orthorhombic V3B4(001) on top of cubic AlAs(110) by ML-r2SCAN+rVV10 with HSE06 band edges (remark: this method failed a lab check) → n-type barrier height 0.94 eV
triclinic Sr7Ti2Cr3O16 (P1), migration of the O interstitial, ion charge: -2, path: the easiest by ML-r2SCAN+U on a learned potential's paths → migration barrier 0.93 eV